Surrogate-model predictions for materials that may not exist.

ML-HSE06 hybrid DFT run on ordered Ga₀.₂Al₀.₈P (space group Imm2, no. 44), Cr on the Ga site (remark: further charges may be stable) finished: (+/0) donor level above the valence band = 0.43 eV
ML-r²SCAN+rVV10 run on bilayer GaTe₅ (remark: this method failed a lab check) finished: separation work = 0.330 J/m²